A fitted model's guesses for real and hypothetical materials (not simulated directly).

ML-r²SCAN+rVV10 with HSE06 band edges run on tetragonal TiZnCu2Se4 [I-42m], antisite Ti on the Zn sublattice (Ti_Zn), under the most favorable growth conditions for the defect (remark: further charges may be stable) finished: formation energy with Fermi level in mid gap = 0.9 eV
an ML model of the study of a defect (r²SCAN+rVV10, against HSE06's band edges, with one trapped carrier's self-interaction removed) run on hexagonal ZnS [P6_3/mmc], Li replacing Zn (Li_Zn) (remark: further charges may be stable) finished: defect's formation energy in mid-gap, under the growth that favours it = -0.3 eV
an ML model of the study of a defect (r²SCAN, against HSE06's band edges) run on orthorhombic Zr3O3N2 [Cmcm], vacancy on the N sublattice (V_N) (remark: further charges may be stable) finished: defect's formation energy in mid-gap, under the growth that favours it = 1.4 eV
ML-r²SCAN+rVV10 with HSE06 band edges run on cubic ordered In0.875Al0.125As [F-43m], Ni replacing Al (Ni_Al), under the most favorable growth conditions for the defect (remark: further charges may be stable) finished: formation energy with Fermi level in mid gap = 1.6 eV